{"compound": "AsCdPSi", "space_group": "No. 24", "system": "chromium dopant on a silicon site", "method": "ML-r2SCAN with HSE06 band edges", "remark": "further charges may be stable", "(0/+1) defect level above the top of the valence band [eV]": 0.20}
{"compound": "HgAl2SiSb4", "space_group": "I-42m", "system": "(103) surface", "method": "ML-r2SCAN+rVV10", "valence band maximum below the vacuum level [eV]": 4.93}
{"compound": "bilayer ZrS", "method": "ML-r2SCAN+rVV10", "remark": "this method failed a lab check", "W_sep [J/m^2]": 0.480}
{"compound": "a-SiO2/a-HfO2 (oxide layer: 50% Cs + 50% Y)", "method": "ML-r²SCAN", "remark": "a learned potential made the glass; this method failed a lab check; the HfO2 is largely crystalline", "change in threshold voltage [V]": -1.211}